We used a machine-learned model to estimate what the named method would give for every value below; these are not calculations or measurements. Some random noise has been added.

We report the ML-r2SCAN best-site segregation energy (interface minus semiconductor interior) for Mo at an interstitial site at the buried interface of ReSi (relaxed from COD 4124670)-covered Si(111) (remark: an idealized interface) as about -2.17 eV.
Method: ML-r2SCAN+rVV10; property: relaxed adhesion energy (work per area to split the interface, minimized over which surface keeps the impurity); structure: rutile-type TiO2(101) coated with CoAl(110), with 0.56 ML of N at the boundary (remark: this method failed a lab check: a work of adhesion's change between two substrates); value: 1.3 J/m².
We consider Y on the Cd sublattice as a nearest neighbour of an extra Mo atom between lattice sites in zinc-blende CdTe, for which the ML-HSE06 neutral-pair binding energy is about 0.8 eV.
Density functional theory with ML-r2SCAN puts the segregation energy (final minus initial energy as the dopant leaves the semiconductor interior for the best interface site) for the B-on-Si substitution at the boundary between Si(110) and a film of Mo2C (ζ-Fe2N type) (remark: an idealized interface) at about -0.9 eV.
Based on ML-HSE06, the pair binding energy (energy of the isolated neutral defects minus that of the neutral pair) for GeO2 (P3121) containing Be substituting for Ge and a single Nb interstitial as nearest neighbours is estimated at about 7.8 eV.
Here the interfacial work of separation for Mo5Si3(101) (W5Si3 structure) coated with NiAl(110), with a sheet density of 7.7e14 Mn atoms per cm² at the boundary (remark: not checked against measurements) is given by ML-r2SCAN as 2.89 J/m2.
Within ML-r2SCAN+rVV10, the relaxed work of separation (impurity left on the energetically preferred surface) for Ag(111) on TaN(001) (rock salt structure) with Cr at a dose of 8.5e14 cm^-2 between them (remark: this method has passed no lab check, and failed one on pairs that react) comes to 3.41 J/m².
When the Au-on-B substitution adjacent to a single B vacancy in bulk hexagonal BN is treated with ML-HSE06, the neutral complex binding energy is 5.0 eV.
If you need the interstitial detachment energy (cost of moving the added interstitial far from the cluster, all species neutral) for an extra B atom between lattice sites held at the CV complex in germanium, ML-HSE06 gives 5.30 eV.
ML-HSE06 predicts the binding energy (cost of moving the two defects far apart, all species neutral) for the Zr_i defect with Be occupying one Si site as its nearest neighbour in orthorhombic Si2N2O to be 6.5 eV.
Method: ML-r2SCAN; property: minimum segregation energy (interface minus semiconductor interior, at the most favourable site); structure: the Gd3Si5/Ge(111) heterointerface hosting a substitutional As atom (remark: an idealized interface); value: about -1.11 eV.
For a system consisting of one C atom in an interstitial position at the plane of contact between NiAs and SiGe(001) (remark: an idealized interface), the ML-r2SCAN segregation energy (negative when the best interface site is more stable than a site inside the semiconductor) is -1.8 eV.
For a complex of the Al_i defect and Ta at an interstitial site at nearest-neighbour separation in Ge (Fd-3m) (remark: all defects neutral), the pairwise binding energy expected from ML-HSE06 is about 1.5 eV.
We report the ML-HSE06 pair dissociation energy (energy needed to split the neutral pair into isolated neutral defects) for the nearest-neighbour pair of interstitial Al and interstitial Cr in CeO2 (Fm-3m) as about 0.85 eV.
Going by ML-HSE06, the association energy (energy released on pairing, with all species neutral) for Mg occupying one W site and one Fe atom adsorbed on the sheet side by side in monolayer WSe2 should be 2.5 eV.
